Learned estimates of DFT results for real and hypothetical materials (not calculations):

According to ML-r²SCAN+rVV10, triclinic C7H8N2CaS2 (P-1) has an electron effective mass of 4.0 m_0.

According to ML-r²SCAN, triclinic RbSeO3 (P-1) has an electron effective mass of 2.8 m_0.

According to ML-r²SCAN+rVV10, Mg4TeSe3 (R3m) has an electron effective mass of 0.234 m_0.

According to ML-r²SCAN+U, triclinic MnSi2B2O8 (P-1) has an electron effective mass of 8.0 m_0.

According to ML-r²SCAN, Cd(O2)Br (C2/m) has an electron effective mass of 4.7 m_0.

At the ML-r²SCAN level, orthorhombic Ba4TaFe3N7 (Pnma) shows an electron effective mass of 2.8 m_0.

According to ML-r²SCAN+rVV10, monoclinic Na4InI5 (C2/c) has an electron effective mass of 0.62 m_0.

At the ML-r²SCAN+U+rVV10 level, trigonal CsGe2VBr8 (P-3) shows an electron effective mass of 7.5 m_0.

At the ML-r²SCAN+U level, orthorhombic TcMoO4 (Cmcm) shows an electron effective mass of 1.86 m_0.

At the ML-r²SCAN+rVV10 level, rhombohedral K4MgZrCl8 (R-3c) shows an electron effective mass of 9.3 m_0.

At the ML-r²SCAN+U level, rhombohedral Li2ZrMoO6 (R3) shows an electron effective mass of 2.46 m_0.

At the ML-r²SCAN level, NaNd(CO3)2 (Pmn21) shows an electron effective mass of 1.95 m_0.

At the ML-r²SCAN+rVV10 level, YAg3Cl6 (R-3) shows an electron effective mass of 0.41 m_0.

According to ML-r²SCAN, La2MnTi2O8 (P-4m2) has an electron effective mass of 1.21 m_0.

According to ML-r²SCAN+rVV10, triclinic C28H34N8O8Se2 (P-1) has an electron effective mass of 8.4 m_0.

At the ML-r²SCAN level, trigonal Cs2RhAgH6 (P-3m1) shows an electron effective mass of 0.97 m_0.